These calculated values have been blurred a little, so none is exact

Crystal & Symmetry & System & Theory & Remark & Result \\
\hline
cubic Y2O3 & Ia-3 & Al on Y's site next to a vacancy of O & approximate HSE06 & - & fixed-charge binding energy for Al_Y(0) + v_O(+1) → Al_Y–v_O(+1) 0.42 eV \\
wurtzite ZnO & - & Ag substituting for Zn next to a single Li atom replacing Zn & approximate HSE06 & Li_Zn probably holds its hole too weakly here & reaction energy gain for Ag_Zn(+1) + Li_Zn(-1) → Ag_Zn–Li_Zn(0) 0.83 eV \\
β-Si3N4 & - & O interstitial and the Si-on-N substitution on neighbouring sites & approximate HSE06 & Si_N–O_i(+3) can rearrange into a lower defect; the host may rearrange around Si_N–O_i(+3); Si_N–O_i(+1) can rearrange into a lower defect; the host may rearrange around Si_N–O_i(+1); Si_N–O_i can rearrange into a lower defect & +3/+1 level relative to the VBM 0.64 eV \\
wurtzite AlN & - & one Mg atom in place of a host Al atom paired with Zn substituting for Al at nearest-neighbour distance & approximate HSE06 & - & defect-pair binding energy for Mg_Al(-1) + Zn_Al(-1) → Mg_Al–Zn_Al(-2) -0.76 eV \\
bulk hexagonal BN & - & Be_B substitution paired with C at a N site & approximate HSE06 & - & Fermi-level-dependent binding energy at mid-gap -0.82 eV \\
wurtzite GaN & - & first-neighbour pair formed by the C-on-N substitution and C on the Ga sublattice & approximate HSE06 & - & E(+1/0) − E_VBM 0.62 eV \\
monoclinic HfO2 & - & Si on Hf's site next to interstitial Cu & approximate HSE06 & - & binding energy evaluated at mid-gap 1.26 eV \\
4H-SiC & P63mc & complex of interstitial N and Cl on the C sublattice at nearest-neighbour separation & approximate HSE06 & N_i can rearrange into a lower defect & binding energy, neutral complex from neutral partners 2.75 eV \\